Approximate values: calculated results with some random noise added.

We report the approximate DFT-r2SCAN segregation energy from bulk InP for Be in place of Ga or In at the interface of In0.5Ga0.5As on InP(001) (1.43×10¹⁴ per cm²) as about -0.26 eV.
When the Al0.25Ga0.75As/GaAs(001) heterostructure with an interfacial As atom replaced by Te (1.56 x 10^14 cm^-2) is treated with approximate DFT-r2SCAN, the segregation energy from bulk Al0.25Ga0.75As is 0.02 eV.
The approximate DFT-r2SCAN value of the segregation energy from bulk GaN for interstitial Cu at the AlN/GaN(0001) interface (2.85 x 10^14 cm^-2) is 0.23 eV.
Question: For As- or P-site Bi at the In0.5Al0.5As-on-InP(001) interface (1.43 x 10^14 cm^-2), what is the segregation energy from bulk InP in approximate DFT-HSE06? Answer: 0.0 eV.
In approximate DFT-HSE06, the segregation energy relative to bulk germanium associated with Bi_Ge at the GaAs/Ge(001) heterointerface (1.55 x 10^14 cm^-2) is -0.01 eV.
Note that the approximate DFT-r2SCAN segregation energy from bulk In0.5Al0.5As for As- or P-site S at the In0.5Al0.5As-on-InP(001) interface (0.72 x 10^14 cm^-2) is -0.08 eV.
In approximate DFT-HSE06, the segregation energy relative to bulk silicon associated with Sb in place of Si at the interface of GaP on Si(001) (1.69×10¹⁴ per cm²) is about 0.03 eV.
In approximate DFT-r2SCAN, the segregation energy from bulk InP associated with B in place of Ga or In at the interface of In0.5Ga0.5As on InP(001) (1.43×10¹⁴ per cm²) is about -0.1 eV.
For Al- or Ga-site Be at the Al0.25Ga0.75As-on-GaAs(001) interface (0.78 x 10^14 cm^-2), the segregation energy from bulk Al0.25Ga0.75As expected from approximate DFT-r2SCAN is about -0.04 eV.
For an interfacial Bi_Ge or Bi_Si defect in the Ge/Si(001) heterostructure (1.69 x 10^14 cm^-2), approximate DFT-r2SCAN gives the segregation energy relative to bulk germanium as -0.10 eV.
Result for the Si0.5Ge0.5/Si(111) heterojunction with Na incorporated interstitially at the interface (1.95 x 10^14 cm^-2) (remark: the alloy is an ordered stand-in), approximate DFT-r2SCAN level, segregation energy from bulk Si0.5Ge0.5: about 0.0 eV.
